Rough figures, taken from calculations and perturbed at random.

Result for a vertical WSeS/WSeTe heterostructure of monolayers, approximate r2SCAN+rVV10 with HSE06 band edges level, conduction-band offset (top layer minus the bottom layer): -0.56 eV.
The value we adopt for the approximate r2SCAN+rVV10 Wad (unrelaxed) of a HfTe2 contact to BiOCl monolayer is about 0.04 J/m².
In the approximate r2SCAN+rVV10 description of P-4m2 CdZnTe2(100) [zincblende (110)] on Fd-3m C(110), the work of separation (WoS) is about 1.5 J/m².
For the migration barrier ΔEm in all three dimensions (upper limit) of diffusion of the Pt_{Ni}-V_{Ni} complex in orthorhombic NiSi, approximate r2SCAN yields about 2.4 eV.
Approximate r2SCAN (VASP, relaxed, force limit: 0.01, spin orbit: False) puts the ΔΦBn for In for Si in plane 4 (site 1, with 2 Ge and 2 Si as neighbours) at a contact of amorphous Ti0.50(Si,Ge)0.50 on Si0.5Ge0.5, wide sample 7 at 0.26 eV.
Going by approximate HSE06, the complex binding energy (C_{Ga} (q = +1) + V_{Ga} (q = -2) -> (C_{Ga}–V_{Ga}) (q = -1), positive if bound) for the vacancy-carbon pair (V_{Ga}–C_{Ga}) in wurtzite GaN (P6_3mc) should be 1.9 eV.
The approximate HSE06 functional places the ε(2+/1+) − Ev for the copper-scandium pair (Cu_{i}–Sc_{Hf}) in m-HfO2 at about 0.5 eV.
